Estimated by a model fitted to DFT

Formula, Method, Remark, Work of separation [J/m²]
LuNbO4(110) on a polar orthorhombic ZrO2(210) substrate, estimated r2SCAN+rVV10, -, 1.95
P21/c MoO2(100) on Fm-3m GeTe(100), estimated r2SCAN+rVV10, this method failed a lab check: work of separation, 0.58
P63/mmc Ti(10-10) on Pm-3n V3Sb(110), estimated r2SCAN+rVV10, -, 4.98
HfB2(11-20) on a Tm(10-11) substrate, estimated r2SCAN+rVV10, -, 3.91
Au(001) on top of BeO(10−10), estimated r2SCAN+rVV10, this method failed a lab check: a work of adhesion's change between two substrates, 0.62
C2/m As2Te3(001) on Pnnm FeAs2(010), estimated r2SCAN+rVV10, -, 0.54
Nb(110) on top of VN(110), estimated r2SCAN+rVV10, "this method has passed no lab check, and failed one on pairs that react", 4.3
BaPbO3(110) on a RbDyO2(0001) substrate, estimated r2SCAN+rVV10, -, 0.84